LaPr2Tl3Te6 [C2/m, #12]
functional: ML-r2SCAN+rVV10
electron effective mass: 0.68 m_e

Tl6CaSr4C8O24 [P1, #1]
functional: ML-r2SCAN
electron effective mass: 1.30 m_e

Sb3SBr7 [Cm, #8]
functional: ML-r2SCAN+rVV10
electron effective mass: 0.59 m_e

K2NaInP2 [Ibam]
functional: ML-r2SCAN+rVV10
electron effective mass: 0.228 m_e

MnTl2GeCl6 [R-3, #148]
functional: ML-r2SCAN+U+rVV10
electron effective mass: 0.58 m_e

Sr2CaCdO4 [R3]
functional: ML-r2SCAN
electron effective mass: 0.43 m_e

BAsS4 [I222, #23]
functional: ML-r2SCAN+rVV10
electron effective mass: 0.94 m_e

ZrCu2Bi2O4S2 [I4/mmm, #139]
functional: ML-r2SCAN
electron effective mass: 0.29 m_e